Properties predicted by machine learning for possibly hypothetical materials.

formula & symmetry & case & theory & result \\
\hline
Li2W2O7 & P-1 & at 300 K & ML-r2SCAN & frequency ω at which the normalized cumulative κL reaches 90% 150 cm^-1 \\
Ba4Nb2O9 & No. 176 & - & ML-r2SCAN shifted to the HSE06 gap & photovoltaic efficiency limit of a 0.5 μm film from direct optical transitions 0.0 % \\